Surrogate-model predictions for possibly hypothetical materials (not simulated directly)

Compound & Space group & Theory & Remark & Result \\
\hline
Ba₂Sn₃S & Fmmm & ML-r2SCAN & - & C_abs/V of a small sphere in water (700–1350 nm) 7.59 μm²/μm³ \\
P21/c As2Se3(010) on R-3m Ba3P2O8(01-15) & - & ML-r2SCAN+rVV10 & - & interfacial dipole energy 0.24 eV \\
Mn₂CrVTe₆ & R3 & ML-r2SCAN+rVV10 & - & E_coh per atom 3.51 eV atom⁻¹ \\
V₁₀ZnFe₁₂Ni & Cmmm & ML-r2SCAN & - & shear sound velocity 3.41 km/s \\
V₃B₂/ZnO (0001) & - & ML-r2SCAN with HSE06 band edges & this method failed a lab check & Φ_Bp 3.14 eV \\
holmium gallium garnet (HoGG) & - & ML-r2SCAN & - & polaron binding energy E_p (holes) 370 meV \\
P6₃/mmc NiAs (10-11)/Fm-3m Ar (111) & - & ML-r2SCAN+rVV10 with HSE06 band edges & this method failed a lab check & Φ_Bp 6.52 eV \\
GaO & R-3m & ML-r2SCAN+rVV10 and r2SCAN & - & electron Fröhlich coupling constant 0.68 \\